Compound, Symmetry, Functional, Remark, Result
Zn(0001) on HfC(110) (rock salt structure), -, ML-r2SCAN+rVV10, this method failed a lab check, work of separation 3.03 J/m²
FeNi(210) slab, Pm3̄m, ML-r2SCAN, -, surface energy 2.46 J/m2
Ba₂Cu₄O₉P₄PbSe₈, P1̄, ML-r2SCAN, -, electron effective mass 3.4 m_e
a-Dy₂O₃/4H-SiC interface, -, ML-r2SCAN with hybrid band edges, a learned potential made the glass; this method failed a lab check; 4f levels left out, electron barrier -0.31 eV